All values below are estimates from a machine-learned model of what the named method would give, not calculations or measurements. Some random noise has been added.

Question: For the Ta–Al complex (Ta_{Ge}–Al_{i}) in zinc blende Si0.5Ge0.5 (alloy with ordered site occupancy), what is the binding energy (positive if they attract) (between neutral defects) in surrogate HSE06? Answer: 1.7 eV.
With surrogate r2SCAN, the segregation energy per atom (most stable interface position minus a position inside the semiconductor) for the Zn interstitial at the junction of Os (hcp) and Si (001) (remark: an idealized interface) is -1.8 eV.
In the surrogate HSE06 description of the C interstitial added to the dopant-decorated vacancy Te2V in diamond-cubic germanium (Fd-3m), the interstitial binding energy (relative to the existing neutral cluster and a distant neutral interstitial, positive if bound) is 1.3 eV.
Modelling interstitial B next to interstitial N in diamond-cubic Ge (Fd-3m) with surrogate HSE06, one finds that the binding energy (positive if they attract) (between neutral defects) is 3.7 eV.
Note on the Li interstitial at the plane of contact between Ir and Si (110) (remark: an idealized interface): segregation energy (final minus initial energy as the dopant leaves the semiconductor interior for the best interface site) with surrogate r2SCAN is -0.6 eV.
For the Y5Si3/Ge (001) heterointerface hosting the Co interstitial (remark: an idealized interface), the interfacial dopant segregation energy at the surrogate r2SCAN level of theory is -2.5 eV.
[surrogate HSE06] The binding energy (positive if they attract) (between neutral defects) for a vanadium substitutional complexed with a F substitutional in germanium (Ge) is about 1.7 eV.
